Predictions of a model fitted to DFT for known or invented materials (not simulated directly):

[ML-r²SCAN] Mn3Cr3GaGeRh8 (I4/mmm, no. 139): ħω_p (intraband, unscreened) = 3.1 eV
[ML-r2SCAN+rVV10 with HSE06 band edges] ordered Hg0.5Cd0.5S (Pmn21, no. 31), Li incorporated on the Hg sublattice, optimal growth conditions for forming the defect (remark: further charges may be stable): formation energy at the VBM for charge state -1 = 0.9 eV